Machine-learning estimates, not calculations

At the surrogate DFT-HSE06 level, Ga hopping between interstitial positions in wurtzite BeO (q=+3) shows a migration barrier of 1.58 eV. At the surrogate DFT-HSE06 level, the Br–vacancy pair moving on the As sublattice in zinc-blende GaAs (q=-1) shows a migration barrier of 2.81 eV. At the ML-predicted DFT-r2SCAN level, the Mo–vacancy pair moving on the N sublattice in WC-type TaN shows a migration barrier of 4.81 eV. At the ML-DFT-HSE06 level, Nb hopping between interstitial positions in θ-Al2O3 (q=+2) shows a migration barrier of 1.28 eV. According to surrogate DFT-r2SCAN, N migration by the interstitial mechanism in SiC (space group F-43m) (3C, charge +3) has a migration barrier of 2.4 eV. At the ML-predicted DFT-r2SCAN level, Pd hopping between interstitial positions in rhombohedral LiTaO3 (q=+2) shows a migration barrier of 1.68 eV. According to surrogate DFT-r2SCAN, Mo hopping between interstitial positions in cuprite Cu2O (q=+3) has a migration barrier of 1.12 eV. At the ML-estimated DFT-HSE06 level, the Be–vacancy pair moving on the Ti sublattice in anatase TiO2 (q=-6) shows a migration barrier of 1.9 eV.